Rough figures, taken from calculations and perturbed at random

When Hf substituting for Ga beside C on the O site in beta-Ga2O3 in C2/m is calculated with approximate HSE06 (remark: the host may rearrange around C_O–Hf_Ga(+3); the host may rearrange around C_O–Hf_Ga(+2)), the +3/+2 ionization level above the VBM is 1.71 eV.
When Ge on Ga's site next to P on N's site in wurtzite GaN is calculated with approximate HSE06, the binding energy with pair and constituents neutral is 0.06 eV.
When one Mg atom in place of a host Hf atom directly beside N at a site normally held by O in monoclinic HfO2 in P21/c is calculated with approximate HSE06, the ε(+2/+1) measured down from the conduction band edge is 3.51 eV.
We ran approximate HSE06 on the F_C-Ti_Si complex in 4H-SiC and found that its Fermi-level-dependent binding energy at mid-gap is 0.85 eV.
When the S-on-O substitution as a nearest neighbour of Mg on the Si sublattice in α-quartz SiO2 in P3221 is calculated with approximate HSE06 (remark: Mg_Si–S_O(+3) has rearranged away from the named sites; Mg_Si–S_O(+3) may not be converged; the host may rearrange around Mg_Si–S_O(+3); the host may rearrange around Mg_Si(+1); a lower state of Mg_Si(+1) may be missing; S_O(+2) may not be converged; the host may rearrange around S_O(+2)), the binding energy for E_F pinned at the valence band's top is 7.38 eV.
We ran approximate HSE06 on N substituting for O adjacent to a single N atom replacing O in monoclinic ZrO2 and found that its (+2/+1) level measured from the valence band maximum is 2.6 eV.
When a complex of a vacancy on the O sublattice and a single Ga atom replacing Hf at nearest-neighbour separation in Hf0.5Zr0.5O2 in hafnia's polar orthorhombic form, with Hf and Zr in alternate (001) planes is calculated with approximate HSE06 (remark: some electrons of Ga_Hf(-3) may be the host's own; the host may rearrange around Ga_Hf(-3)), the pair binding energy for a Fermi level at the conduction band's bottom is 0.78 eV.
When the Be_Al-Ge_Al complex in wurtzite AlN is calculated with approximate HSE06, the binding energy for Be_Al(0) + Ge_Al(+1) → Be_Al–Ge_Al(+1) is 0.03 eV.